Estimates for ideal, clean interfaces

Formula, Theory, Remark, Work of separation W_sep [J/m²]
Ca(111)/C(110) (diamond structure) interface, ML-predicted r2SCAN+rVV10, this method failed its lab check, 3.07
NbP(001)/Ni3Si(110) interface, ML-predicted r2SCAN+rVV10, -, 5.3
Y5Ge3(10-10)/tetragonal MoO2(100) interface, ML-predicted r2SCAN+rVV10, -, 2.96
Mo3B2(201)/TmAu(110) interface, ML-predicted r2SCAN+rVV10, -, 3.3
ZrC(100)/BaNbO3(100) interface, ML-predicted r2SCAN+rVV10, -, 1.75
PbF4(001)/RbBr(100) interface, ML-predicted r2SCAN+rVV10, -, 0.33
P63/mcm Nb5N6(0001) on P6/mmm AlB2(0001), ML-predicted r2SCAN+rVV10, -, 3.18
Fm-3m CaSe(100) on Cmcm Sr3Sn2O7(100), ML-predicted r2SCAN+rVV10, -, 1.36
Rh(110)/Mo3Al2C(110) interface, ML-predicted r2SCAN+rVV10, -, 5.52
YZn(110)/LaTe(100) interface, ML-predicted r2SCAN+rVV10, -, 1.24
Ni3Si(100)/InOF(011) interface, ML-predicted r2SCAN+rVV10, this method failed a lab check: work of separation, 1.64
P212121 KAs(001) on Pn-3m Ag2O(100), ML-predicted r2SCAN+rVV10, -, 1.45
PtSi(011)/CdAs2(110) interface, ML-predicted r2SCAN+rVV10, this method failed a lab check: work of separation, 1.18
Fm-3m Al(110) on Pmn21 Te2SO7(110), ML-predicted r2SCAN+rVV10, this method failed a lab check: work of separation, 1.78
fcc Co(110)/TiN(100) interface, ML-predicted r2SCAN+rVV10, -, 2.66
CrB4(101)/Zr(0001) interface, ML-predicted r2SCAN+rVV10, -, 4.86